formula  space group  method  ρλ product along the best axis [×10⁻¹⁶ Ω m²]
Au7Ga3  C2/m  ML-DFT (r2SCAN)  12